{"compound": "BiNiBe₄", "space_group": "C2/c", "method": "ML-DFT (r2SCAN)", "estimated Eg (with SOC) [eV]": 0.00}